Estimated by a model fitted to DFT

{"formula": "rhombohedral Bi2Te3(0001) with a cubic YNi2(111) overlayer", "xc": "ML-estimated r2SCAN+rVV10", "remark": "this method failed a lab check: work of separation", "work of interfacial separation [J/m2]": 1.86}